Task: estimate the ML-r2SCAN result for Sr2CaMg5 [I4/mmm].
Answer: reflectance (λ = 650 nm) 67.9 %

Task: estimate the ML-r2SCAN result for MgNi4Br [P3].
Answer: Re(ε) at 633 nm -2.2

Q: What does ML-r2SCAN give for Rh₈NiZn₂Ti₅Hf [C2/m]?
A: The maximum local spin magnetic moment μ_spin within a sphere is 0.57 μ_B.

Q: What does ML-r2SCAN give for GaNi₄P₁₀ [R3m]?
A: The interband imaginary permittivity ε″ at 3 eV is 19.2.

Q: What does ML-r2SCAN+U+rVV10 give for Ru₂O₅ [I4₁/amd]?
A: The mass per unit volume is 5.32 g cm⁻³.

Task: estimate the ML-r2SCAN result for ZrNa₂GeO₅ (101) [P4/nmm] (from the bulk band edges).
Answer: electron affinity (EA) 1.31 eV

Q: What does ML-r2SCAN shifted to the HSE06 gap give for ZnC2 [P42/mnm]?
A: The RI at 589 nm (along c) is 2.23.

Task: estimate the ML-r2SCAN result for K₂Si₂O₅ (110) [P2₁/c] (from the bulk band edges).
Answer: electron affinity (EA) 0.71 eV